Q: What does ML-DFT-r2SCAN give for Na₃NbS₄ in P-42₁c, no. 114?
A: The average phonon frequency ⟨ω⟩ is 184 cm-1.

Task: estimate the ML-r2SCAN+U result for In2(PO4)3 in R-3c.
Answer: average phonon frequency ⟨ω⟩ 432 cm-1